Machine-learning estimates, not calculations

Within ML-HSE06, a nearest-neighbor pair of strontium on the hafnium site and aluminum on the zirconium site in HfZrO4 (Pc) (an ordered alloy) is found to have a binding energy (positive if they attract) (Al_Zr(-1) + Sr_Hf(0) → Al_Zr–Sr_Hf(-1)) of 1.31 eV. Within ML-HSE06, W on Al's site next to interstitial Na in wurtzite AlN (P63mc) is found to have a binding energy for all-neutral constituents of 1.95 eV. A fluorine atom occupying a silicon site next to interstitial manganese in silicon was studied in ML-predicted HSE06, where its binding energy (attraction positive) for F_Si(-1) + Mn_i(+1) → F_Si–Mn_i(0) equals 2.44 eV. Within surrogate HSE06, a Be_i interstitial paired with a Mn atom at an interstitial site in hexagonal GaN is found to have a binding energy of the complex formed via Be_i(+2) + Mn_i(+1) → Be_i–Mn_i(+3) of -0.55 eV. A complex of Na on the Si site and the Zr vacancy in zircon-type ZrSiO4 was studied in ML-HSE06, where its stabilization energy of the pair in Na_Si(-1) + v_Zr(0) → Na_Si–v_Zr(-1) equals 3.14 eV. Se occupying one O site in the first coordination shell of a single Fe interstitial in monoclinic HfO2 was studied in surrogate HSE06, where its fixed-charge binding energy (q = +5) equals -0.82 eV. A complex of a single Be atom replacing Zn and N occupying one O site at nearest-neighbour separation in B4 ZnO was studied in ML-estimated HSE06, where its fixed-charge binding energy for Be_Zn(+1) + N_O(+3) → Be_Zn–N_O(+4) equals 1.03 eV. Within estimated HSE06, Ca on Si's site next to interstitial Li in α-quartz SiO2 is found to have a binding energy (positive if they attract) (Ca_Si(-2) + Li_i(+1) → Ca_Si–Li_i(-1)) of 2.81 eV. Within surrogate HSE06, a vacant gallium site beside a phosphorus atom occupying an oxygen site in β-Ga2O3 is found to have an energy released by the reaction P_O(+1) + v_Ga(-1) → P_O–v_Ga(0) of 4.5 eV. Within ML-predicted HSE06, the Co_i-H_i pair in zinc-blende ZnSe (F-43m) is found to have a binding energy (positive if they attract) (Co_i(+1) + H_i(-1) → Co_i–H_i(0)) of 0.94 eV. A complex of interstitial Cu and an extra, interstitial H atom in α-Al2O3 was studied in ML-HSE06, where its binding energy (positive if they attract) (Cu_i(+2) + H_i(+1) → Cu_i–H_i(+3)) equals -0.56 eV. A complex of a Ni interstitial and a Te atom at an interstitial site in ZnTe (F-43m) was studied in ML-predicted HSE06, where its energy gain upon Ni_i(+1) + Te_i(0) → Ni_i–Te_i(+1) equals 0.33 eV.